The ML-estimated E_g exhibited by Al2Te2.98Se0.02 is 1.7 electron volts.
Table 1. Selected properties of Si2SnAu2Se5. ML-estimated bandgap: 1.7 eV